Surrogate-model predictions

Q: What does estimated r2SCAN+rVV10 give for cubic LuNiSb(110) with an olivine-type Ca2GeO4(101) overlayer?
A: The work of separation per unit area is 1.59 J/m^2.

Q: What does estimated r2SCAN+rVV10 give for Pb(111) on Ta-ended TaB2(0001) (aluminium diboride structure) (remark: this method has passed no lab check, and failed one on pairs that react)?
A: The interface separation energy is 2.61 J/m^2.

Task: estimate the estimated r2SCAN+rVV10 result for MAX-phase Zr2InN(0001) with an orthorhombic YGe(111) overlayer.
Answer: work of separation per unit area 2.94 J/m^2

Q: What does estimated r2SCAN+rVV10 give for orthorhombic PdSi(101) with a hexagonal Sm(0001) overlayer?
A: The work of separation per unit area is 3.05 J/m^2.

Task: estimate the estimated r2SCAN+rVV10 result for cubic Si(100) with a marcasite-type CuSe2(101) overlayer (remark: this method failed a lab check: work of separation).
Answer: work of separation per unit area 1.62 J/m^2

Q: What does estimated r2SCAN+rVV10 give for β-K2SO4(001) with a cubic TiC(100) overlayer (remark: this method failed a lab check: work of separation)?
A: The work of separation per unit area is 0.32 J/m^2.

Task: estimate the estimated r2SCAN+rVV10 result for rhombohedral B13C2(0001) with a bcc Li(110) overlayer.
Answer: work of separation per unit area 3.09 J/m^2

Task: estimate the estimated r2SCAN+rVV10 result for trigonal La2O2Se(01-11) with an orthorhombic Ba2ZnAs2(110) overlayer.
Answer: work of separation per unit area 0.54 J/m^2

Task: estimate the estimated r2SCAN+rVV10 result for Pm-3m HoTl(100) on Fm-3m LaBi(100).
Answer: work of separation per unit area 1.54 J/m^2

Task: estimate the estimated r2SCAN+rVV10 result for fcc Pb(111) with an orthorhombic Nb2C(100) overlayer.
Answer: work of separation per unit area 2.42 J/m^2

Q: What does estimated r2SCAN+rVV10 give for monoclinic Zn3Mo2O9(001) with a tetragonal AgTcO4(112) overlayer?
A: The work of separation per unit area is 0.75 J/m^2.

Q: What does estimated r2SCAN+rVV10 give for Bi(0001) on Sr-ended SrMoO3(001) (cubic perovskite structure) (remark: this method has passed no lab check, and failed one on pairs that react)?
A: The interface separation energy is 0.71 J/m^2.